Please note that all values here are machine-learned estimates of the indicated method's results, not actual calculations or measurements. Some random noise has been added.

Turning to Fe on B's site next to Sn on B's site in cubic BAs (F-43m), the ML-estimated HSE06 pair binding energy (energy released on pairing) for neutral defects amounts to 0.39 eV.
For an antimony–cobalt defect pair (Sb(Ge)–Co(i)) in α-germanium, the binding energy (positive if they attract) (between neutral defects) expected from ML-estimated HSE06 is 0.7 eV.
In the ML-estimated r2SCAN description of Ir(111) bonded to quartz-type GeO<sub>2</sub>(0001) with 2.4e14 atoms/cm² of O in between (remark: not checked against measurements), the film-substrate work of separation (including relaxation, with the impurity remaining on the surface where it is more stable) is 0.1 J/m².
ML-estimated r2SCAN puts the interfacial segregation energy for one Ge atom in place of a host Si atom at the junction of LaCu<sub>2</sub> (relaxed from COD 1524225) and Si(111) (remark: an idealized interface) at about -0.1 eV.
The table lists the ML-estimated r2SCAN relaxed work of separation for CeO<sub>2</sub>(111) coated with Ir(111), with 9.0 B atoms per square nanometre at the boundary (remark: not checked against measurements) as 3.1 J/m².
Note on a pair made of Br at the Sb position and an interstitial H atom (Br_Sb–H_i) in zincblende gallium antimonide: binding energy of the complex (positive means attraction) for neutral pair from neutral constituents with ML-estimated HSE06 is 1.2 eV.
The ML-estimated HSE06 pair binding energy for W occupying one Mo site next to an adsorbed Ag atom in 1L MoSe<sub>2</sub> (remark: all defects neutral) is 1.4 eV.
ML-estimated HSE06 puts the binding energy of the complex for neutral pair from neutral constituents (energy released on pairing) for an Y-on-Si substitution neighboring a Co interstitial in zinc blende SiGe (ordered alloy phase) at about 2.0 eV.
If you need the interstitial detachment energy (cost of moving the added interstitial far from the cluster, all species neutral) for the vanadium interstitial bound to a vacant site bordered by two N in substitutional positions in Si (silicon), ML-estimated HSE06 gives about 2.3 eV.
